Estimated by a model fitted to DFT

Q: What does estimated HSE06 give for a Si dopant on a Be site paired with a Be vacancy in bromellite (BeO)?
A: The binding energy Eb for Si_Be (q = +2) + V_Be (q = -1) -> (Si_Be–V_Be) (q = +1) (positive if bound) is 1.67 eV.

Q: What does estimated HSE06 give for F on N's site next to Sn on Ga's site in wurtzite GaN (P63mc)?
A: The binding energy Eb for F_N (q = +2) + Sn_Ga (q = +1) -> (F_N–Sn_Ga) (q = +3) (positive if bound) is -1.38 eV.

Task: estimate the ML-estimated HSE06 result for an Ag dopant on an Al site paired with a Be dopant on an Al site in AlN (remark: shallow levels aren't counted).
Answer: charge-state transition level (−1/0) referenced to the VBM 1.03 eV

Q: What does estimated HSE06 give for Be on Zr's site next to In on Zr's site in HfZrO4 (Pc) (an ordered alloy)?
A: The binding energy Eb for Be_Zr (q = 0) + In_Zr (q = -1) -> (Be_Zr–In_Zr) (q = -1) (positive if bound) is 0.9 eV.

Task: estimate the ML-HSE06 result for a Zr dopant on a Hf site paired with an interstitial Cu atom in o-HfO2 (Pca21).
Answer: binding energy Eb for Fermi energy at mid-gap (positive if bound) 0.05 eV

Task: estimate the surrogate HSE06 result for In on Ga's site next to interstitial Mn in beta-Ga2O3 (C2/m) (remark: shallow levels aren't counted).
Answer: charge-state transition level (+2/+3) referenced to the VBM 1.3 eV

Task: estimate the ML-HSE06 result for As on In's site next to Ga on In's site in zinc-blende InP (F-43m).
Answer: binding energy Eb for As_In (q = +1) + Ga_In (q = 0) -> (As_In–Ga_In) (q = +1) (positive if bound) 0.03 eV

Q: What does ML-predicted HSE06 give for a Cl dopant on an O site paired with a Ge dopant on a Sn site in romarchite (SnO)?
A: The binding energy Eb for Cl_O (q = +1) + Ge_Sn (q = 0) -> (Cl_O–Ge_Sn) (q = +1) (positive if bound) is 0.03 eV.

Task: estimate the ML-r2SCAN result for Ta diffusing interstitially in 4H-SiC (P63mc) (q = +4).
Answer: migration barrier 1.87 eV

Q: What does ML-predicted HSE06 give for a Nb dopant on a Ti site paired with a Ta dopant on a Sr site in antiferrodistortive SrTiO3 (remark: shallow levels aren't counted)?
A: The charge-state transition level (+2/+3) referenced to the VBM is 3.03 eV.

Q: What does surrogate HSE06 give for a Mg dopant on a Ge site paired with a Mo dopant on a Ge site in rutile GeO2 (remark: shallow levels aren't counted)?
A: The charge-state transition level (−1/0) referenced to the VBM is 3.16 eV.

Q: What does estimated HSE06 give for a Sn dopant on a Zr site paired with an interstitial H atom in m-ZrO2 (remark: shallow levels aren't counted)?
A: The charge-state transition level (−3/−1) referenced to the VBM is 4.51 eV.

Task: estimate the surrogate r2SCAN result for S diffusing interstitially in zircon-type HfSiO4 (I41/amd) (q = 0).
Answer: migration barrier 0.55 eV

Task: estimate the ML-HSE06 result for an Al dopant on a Ti site paired with a K dopant on a Ti site in rutile TiO2.
Answer: binding energy Eb for Al_Ti (q = -1) + K_Ti (q = -3) -> (Al_Ti–K_Ti) (q = -4) (positive if bound) 0.08 eV

Task: estimate the surrogate HSE06 result for Be on In's site next to a vacancy of In in bixbyite In2O3 (Ia-3) (remark: shallow levels aren't counted).
Answer: charge-state transition level (−3/−1) referenced to the VBM 2.51 eV

Q: What does ML-predicted HSE06 give for a Fe dopant on an Al site paired with a S dopant on an O site in alpha-Al2O3 (R-3c)?
A: The binding energy Eb for neutral defects (positive if bound) is 0.61 eV.

Task: estimate the ML-estimated r2SCAN result for vacancy-assisted diffusion of substitutional Zn on Mo sites in Mo.
Answer: migration barrier 1.51 eV

Task: estimate the ML-predicted HSE06 result for a C dopant on an O site paired with an In dopant on a La site in A-type La2O3.
Answer: binding energy Eb for C_O (q = +2) + In_La (q = 0) -> (C_O–In_La) (q = +2) (positive if bound) 1.36 eV

Task: estimate the ML-HSE06 result for Ag on a lattice site paired with Ga on a lattice site in Si.
Answer: binding energy Eb for Ag_Si (q = 0) + Ga_Si (q = -1) -> (Ag_Si–Ga_Si) (q = -1) (positive if bound) 0.67 eV

Q: What does estimated HSE06 give for a Fe dopant on an Al site paired with a Fe dopant on an Al site in AlAs?
A: The binding energy Eb for Fermi energy at mid-gap (positive if bound) is 0.18 eV.

Task: estimate the surrogate HSE06 result for a Mn dopant on a Ga site paired with an interstitial F atom in GaSb.
Answer: binding energy Eb for Fermi energy at the conduction band edge (positive if bound) -0.09 eV

Task: estimate the surrogate HSE06 result for W on the S site paired with an interstitial Mn atom in 2H-WS2.
Answer: binding energy Eb for Fermi energy at mid-gap (positive if bound) 1.01 eV

Q: What does surrogate HSE06 give for a Ta dopant on a Zn site paired with a Zn vacancy in ZnO (remark: shallow levels aren't counted)?
A: The charge-state transition level (+1/+2) referenced to the VBM is 0.07 eV.

Q: What does ML-predicted HSE06 give for a Lu dopant on an Y site paired with an O vacancy in cubic Y2O3 (remark: shallow levels aren't counted)?
A: The charge-state transition level (−2/−1) under the CBM is 0.06 eV.

Q: What does estimated r2SCAN give for Mo diffusing interstitially in garnet Y3Al5O12 (Ia-3d) (q = +4)?
A: The migration barrier is 1.44 eV.

Q: What does ML-HSE06 give for a Sn dopant on a B site paired with an interstitial K atom in c-BN?
A: The binding energy Eb for neutral defects (positive if bound) is 2.05 eV.

Task: estimate the surrogate HSE06 result for a Si dopant on an Al site paired with a Sn dopant on an Al site in rhombohedral LaAlO3 (R-3c).
Answer: binding energy Eb for Si_Al (q = +1) + Sn_Al (q = +1) -> (Si_Al–Sn_Al) (q = +2) (positive if bound) -0.05 eV

Task: estimate the estimated HSE06 result for a Br dopant on a P site paired with a Se dopant on a P site in GaP.
Answer: binding energy Eb for neutral defects (positive if bound) 0.13 eV

Task: estimate the surrogate r2SCAN result for Sb diffusing interstitially in bulk 2H-WSe2 (P63/mmc) (q = -1).
Answer: migration barrier 1.16 eV

Task: estimate the ML-HSE06 result for a N dopant on a S site paired with a Sn dopant on a Mo site in molybdenite (MoS2) (P63/mmc).
Answer: binding energy Eb for N_S (q = 0) + Sn_Mo (q = -1) -> (N_S–Sn_Mo) (q = -1) (positive if bound) 0.47 eV

Task: estimate the estimated HSE06 result for an interstitial H atom paired with an interstitial Li atom in GaAs.
Answer: binding energy Eb for H_i (q = -1) + Li_i (q = +1) -> (H_i–Li_i) (q = 0) (positive if bound) 0.8 eV

Q: What does ML-estimated HSE06 give for an interstitial Co atom paired with an interstitial H atom in zircon-type ZrSiO4?
A: The binding energy Eb for Fermi energy at the valence band edge (positive if bound) is -0.91 eV.